Learned estimates of DFT results for possibly hypothetical materials:

Calculations on Y9Cu3B5 (space group P-62m) with ML-r2SCAN yield an interband ε_2 at 0.5 eV of 58.
With ML-r2SCAN, we obtain for NiHfPdO6 (space group P312, trigonal) (at 300 kelvin) a four-phonon share of heat-carrying phonon scattering in per cent of 3.79.
Calculations on CsCaBi (space group P-62m, hexagonal) with ML-r2SCAN+rVV10 yield an elastic modulus of 26.3 GPa.
Calculations on ScPd2Sn (space group Cmcm, orthorhombic) with ML-r2SCAN yield a vibrational Helmholtz free energy at 1000 K of -454 meV per atom.
With ML-HSE06, we obtain for sulfur-site fluorine in gadox (Gd2O2S) (space group P-3m1, trigonal) (remark: further charges may be stable) a trap depth E_c − E_t (+1/0) of 0.26 eV.
Calculations on cerium monoarsenide (CeAs) (space group Pm-3m, cubic) with ML-r2SCAN yield a reflectivity at the dip wavelength of 39.5 %.
With ML-r2SCAN, we obtain for hafnium monosulfide (HfS) (space group P6_3/mmc, hexagonal) a reflectance at 633 nm of 52.8 %.
With ML-r2SCAN, we obtain for delafossite SmCuO2 (at 300 kelvin) a cutoff frequency for 50% of the phonon heat transport of 45.3 cm-1.
With ML-r2SCAN, we obtain for TaNb2Cu4Pd27Rh2 (space group P4/mmm, tetragonal) a saturation magnetisation μ_0M_s of 0.091 T.
With ML-r2SCAN, we obtain for BaCoGe2 (space group Cmcm, orthorhombic) an ω_p,max of 3.34 eV.
With ML-r2SCAN+rVV10, we obtain for LaHfZr3Co3Se4 (space group C2/m) a formation energy with SOC of -1.11 eV atom⁻¹.
With ML-r2SCAN+rVV10, we obtain for Na2O(111) with a TiAl(101) overlayer a separation between the metal and substrate slabs of 3.02 angstrom.